RhGe15Bi8As8 [C2] by ML-r2SCAN+rVV10 → modulus of rigidity 25 GPa
Zr [Im-3m], dilute P solute by ML-r2SCAN → ΔH<sub>sol</sub> (elemental solute reference) -1.6 eV
amorphous As20Ge9Sb6Te65 by ML-r2SCAN with HSE06's shift (remark: a learned potential made the glass; this method failed a lab check) → estimated optical band gap (Tauc) 0.6 eV
LaRh<sub>2</sub>(100) [Fd-3m] contact to Rb<sub>2</sub>O(111) [Fm-3m] by ML-r2SCAN+rVV10 with HSE06 band edges (remark: this method failed a lab check) → barrier height Φ<sub>Bn</sub> 0.4 eV
NbCl<sub>3</sub> bilayer by ML-r2SCAN+rVV10 (remark: this method failed a lab check) → reversible work of separation per unit interface area 0.21 J/m²
a-Co-Sc-Zr (18 at.% Sc and 15 at.% Zr, balance Co) by ML-r2SCAN (remark: a learned potential made the glass) → volumetric mass density 7.0 g cm⁻³
orthorhombic MnFeS<sub>2</sub>(0 1 0) surface [Cmc2<sub>1</sub>, orthorhombic] by ML-r2SCAN → surface energy per unit area 0.2 J/m²
GeW18S35 [P3m1], at 300 K by ML-r2SCAN → lattice thermal conductivity κ<sub>pure</sub> of isotopically pure material 40 W/(m·K)